## K2Pb3ThF12 in P-6, (12-30) surface, from the bulk band edges
ML-r2SCAN+U results
ionization energy: 7.11 eV